# ML estimates for real and hypothetical materials (not first-principles results)

[ML-HSE06 hybrid DFT] Ni2Ge2SeSO12 (P3m1): formation energy per atom = -1.20 eV atom⁻¹
[ML-r2SCAN meta-GGA] InAlSnO5 (Pbam), (021) surface, from the bulk band edges: IP = 7.26 eV
[ML-HSE06 hybrid DFT] MgGeAsP (Cc), Yb_Mg center (remark: further charges may be stable): ε(0/−) − Ev = 1.81 eV
[ML-r2SCAN+rVV10 with HSE06 band edges] Cu(111) contact to TiS2(0001) (remark: this method failed a lab check): Schottky barrier height for electrons = 0.22 eV
[ML-r2SCAN meta-GGA] Ru2CoSi (Fm-3m): formation energy per atom = -0.29 eV atom⁻¹
[ML-r2SCAN meta-GGA] Al6ON5Cl (Cc): directionally averaged lattice thermal conductivity κl at 300 K for a monoisotopic composition (Peierls–Boltzmann equation, r2SCAN) = 30.5 W/m-K
[ML-r2SCAN+rVV10] HfO2-Al2O3-SrO glass (molar ratio 84.4:11.1:4.4) (remark: a learned potential made the glass): energy of formation from the elements = -3.63 eV atom⁻¹
[ML-r2SCAN+rVV10 with HSE06 band edges] cadmium(II) telluride (CdTe) (P63mc), Li_Te center, in the growth that favours it most (remark: further charges may be stable): formation energy (EF = Eg/2) = 1.52 eV
[ML-r2SCAN meta-GGA] Al2SiTe (I-42d): directionally averaged lattice thermal conductivity κl at 300 K for a monoisotopic composition (Peierls–Boltzmann equation, r2SCAN) = 17.3 W/m-K
[ML-r2SCAN with HSE06 band edges] SiGe(001) with a Mn3Si overlayer (remark: this method failed a lab check): Schottky barrier height for electrons = 0.64 eV
[ML-r2SCAN+rVV10 with HSE06 band edges] R-3 CrI3(0001) on I-42d CuGaSe2(103), fit 2: VBM of the film relative to the substrate = -0.44 eV
[ML-r2SCAN+rVV10 with HSE06 band edges] Fm-3m ScSb(100) on P63/mmc WSe2(0001) (remark: this method failed a lab check): Schottky barrier height for electrons = 0.55 eV